A machine-learned model estimated all of the following values to approximate the stated functional; they are not calculations or measurements. Some random noise has been added.

Within ML-predicted DFT-HSE06, the pair binding energy (neutral charge states, negative if unbound) for an adsorbed titanium atom trapped at the S monovacancy in 1L-MoS2 comes to 3.34 eV.
In the case of the complex formed by vanadium in an interstitial position and Mn in an interstitial position in monoclinic HfO2, the binding energy (positive if they attract) (between neutral defects) from ML-predicted DFT-HSE06 is 1.13 eV.
For reference, the ML-predicted DFT-HSE06 complex binding energy (neutral pair from neutral constituents, positive if bound) for Bi on O's site next to interstitial Cr in monoclinic ZrO2 (P21/c) is 2.4 eV.
In the ML-predicted DFT-HSE06 description of the As-F pair (As_O–F_i) in monoclinic ZrO2 (P2_1/c, monoclinic), the binding energy (positive if they attract) (between neutral defects) is about 2.2 eV.
ML-predicted DFT-HSE06 association energy (energy released on pairing, with all species neutral) for the first-neighbour pair formed by the zinc adatom and the tantalum-on-W substitution in 1L-WS2: about 1.8 eV.
ML-predicted DFT-HSE06 predicts the pair binding energy (energy released on pairing) for neutral pair from neutral constituents for a vacancy of Mo next to interstitial F in 2H-MoS2 (P63/mmc) to be about 1.3 eV.
The entry for the Fe(La)–C(i) pair in rhombohedral LaAlO3 (R-3c, No. 167) records the ML-predicted DFT-HSE06 binding energy (positive if they attract) (between neutral defects) as 3.77 eV.
Next is the (As_{O}–Pd_{i}) defect complex in wurtzite BeO (#186), where ML-predicted DFT-HSE06 puts the binding energy (positive if they attract) (between neutral defects) at 6.6 eV.
When As_Al–Br_O in theta-Al₂O₃ is treated with ML-predicted DFT-HSE06, the binding energy (positive if they attract) (between neutral defects) is about 0.79 eV.
The ML-predicted DFT-HSE06 number for the binding energy E$_{b}$ for neutral defects (positive if bound) of interstitial Li complexed with interstitial Sc in 3C-SiC is about 0.8 eV.
The ML-predicted DFT-HSE06 number for the binding energy for neutral pair from neutral constituents (> 0 is attractive) of a N_i-Li_i pair in zinc-blende GaP is 1.96 eV.
Based on ML-predicted DFT-HSE06, the binding energy E_b for neutral pair from neutral constituents (> 0 is attractive) for Ge on Cu's site next to interstitial S in Cu2O (Pn-3m) is estimated at 2.33 eV.
The ML-predicted DFT-HSE06 functional places the binding energy (positive if they attract) (between neutral defects) for the W–Cl complex (W(Ti)–Cl(O)) in anatase (titanium dioxide) at 2.6 eV.
ML-predicted DFT-HSE06 | the $\mathrm{N_{O}}$-$\mathrm{Sc_{Si}}$ complex in quartz (SiO$_2$) (P3$_2$21, #154) | pair binding energy for neutral defects (energy cost of separating the pair) | 0.18 eV
